A fitted model's guesses for possibly hypothetical materials (not calculations):

[ML-r²SCAN] Sr2YTaN4 (Pmn21): clamped-ion dielectric permittivity ε(∞) = 5.16
[ML-r²SCAN] FIr2Ag2 (I4/mmm), (110) surface: vacuum work function = 4.91 eV
[ML-r2SCAN+rVV10] CoFe3Te4 (P2/m): predicted band gap = 0.00 eV
[ML-HSE06] Th5C4F (C2/m): predicted band gap = 0.00 eV